Within ML-DFT-r2SCAN, Pd2SbTe2 (space group P6_3/mmc, No. 194) is found to have a stiffness matrix element C13 of 46 GPa.
Zr4GeF2 (space group Cmcm, No. 63) was studied in ML-DFT-r2SCAN, where its stiffness matrix element C13 equals 97 GPa.
intermetallic PuTa2Ru3 (space group P-3m1, No. 164) was studied in ML-DFT-r2SCAN, where its stiffness matrix element C13 equals 148 GPa.
Zr(H2PO4)(PO4)·2H2O (space group P21) was studied in ML-r2SCAN+rVV10, where its stiffness matrix element C13 equals 22 GPa.
Within ML-DFT-r2SCAN, ScVP (scandium vanadium phosphide) (space group P4/nmm, No. 129) is found to have a stiffness matrix element C13 of 74 GPa.
Within ML-r2SCAN+U, Ti3NiZnCdO9 (space group P3, No. 143) is found to have a stiffness matrix element C13 of 110 GPa.
Within ML-r2SCAN+rVV10, Cd2Si3Te5Se3 (space group P4/ncc, No. 130) is found to have a stiffness matrix element C13 of 13 GPa.
Be4GeS5 (space group I4, No. 79) was studied in ML-r2SCAN+rVV10, where its stiffness matrix element C13 equals 36 GPa.
Within ML-r2SCAN+U, Ca5Cr4WTe15 (calcium chromium tungsten telluride) (space group C2/m, No. 12) is found to have a stiffness matrix element C13 of 26 GPa.
La3Pd4Ga2 (space group C2/m) was studied in ML-DFT-r2SCAN, where its stiffness matrix element C13 equals 66 GPa.
Within ML-DFT-r2SCAN, CdBe4Se5 (cadmium beryllium selenide) (space group I-4m2, No. 119) is found to have a stiffness matrix element C13 of 49 GPa.
Within ML-DFT-r2SCAN, intermetallic Lu2MnSn2 (space group P4/mbm, No. 127) is found to have a stiffness matrix element C13 of 52 GPa.
intermetallic Zn4PtAg3 (space group P4/mmm, No. 123) was studied in ML-DFT-r2SCAN, where its stiffness matrix element C13 equals 118 GPa.
YbAgSn (space group P-6m2) was studied in ML-DFT-r2SCAN, where its stiffness matrix element C13 equals 36 GPa.
Within ML-DFT-r2SCAN, LaZn2GaSi (lanthanum zinc gallium silicide) (space group Imm2, No. 44) is found to have a stiffness matrix element C13 of 59 GPa.
Within ML-DFT-r2SCAN, CaSnO3 (calcium tin oxide) (space group P2_1/c, No. 14) is found to have a stiffness matrix element C13 of 93 GPa.
Within ML-DFT-r2SCAN, Ag2VF6 (silver vanadium fluoride) (space group P-3m1, No. 164) is found to have a stiffness matrix element C13 of 40 GPa.
intermetallic EuNi2Sn2 (space group I4/mmm, No. 139) was studied in ML-DFT-r2SCAN, where its stiffness matrix element C13 equals 69 GPa.
Within ML-DFT-r2SCAN, Al2PaSi18Ge13P (space group I-4m2, No. 119) is found to have a stiffness matrix element C13 of 51 GPa.
Within ML-r2SCAN+rVV10, BaCaCuS3 (barium calcium copper sulfide) (space group C2/m, No. 12) is found to have a stiffness matrix element C13 of 33 GPa.
Within ML-DFT-r2SCAN, SrTa2N3 (strontium tantalum nitride) (space group Immm, No. 71) is found to have a stiffness matrix element C13 of 117 GPa.
ZnH24C29Br4N6O7 (space group P-1, No. 2) was studied in ML-r2SCAN+rVV10, where its stiffness matrix element C13 equals 13 GPa.
Within ML-DFT-r2SCAN, GaLi3SiB2O8 (space group I-4, No. 82) is found to have a stiffness matrix element C13 of 81 GPa.
Within ML-r2SCAN+rVV10, ZrBiO3F (space group P-1, No. 2) is found to have a stiffness matrix element C13 of 48 GPa.
Sc3Y3PoO12 (space group Pmmm, No. 47) was studied in ML-DFT-r2SCAN, where its stiffness matrix element C13 equals 107 GPa.
Within ML-DFT-r2SCAN, intermetallic Pr2MgPt2 (space group P4/mbm, No. 127) is found to have a stiffness matrix element C13 of 72 GPa.
Within ML-DFT-r2SCAN, intermetallic La14YMg (space group Amm2, No. 38) is found to have a stiffness matrix element C13 of 13 GPa.
intermetallic Sc5FeIn4 (space group P4/mmm, No. 123) was studied in ML-DFT-r2SCAN, where its stiffness matrix element C13 equals 63 GPa.
Within ML-DFT-r2SCAN, Ti2W3As4 (titanium tungsten arsenide) (space group P-6, No. 174) is found to have a stiffness matrix element C13 of 125 GPa.
Within ML-DFT-r2SCAN, intermetallic Ca2ZrCu9 (space group P4/mmm, No. 123) is found to have a stiffness matrix element C13 of 70 GPa.
RhPd8In9Mg2Ca7 (space group P4/nmm, No. 129) was studied in ML-DFT-r2SCAN, where its stiffness matrix element C13 equals 56 GPa.
Within ML-r2SCAN+rVV10 and r2SCAN, BeIn2Te4 (beryllium indium telluride) (space group P6_3mc, No. 186) is found to have a stiffness matrix element C13 of 17 GPa.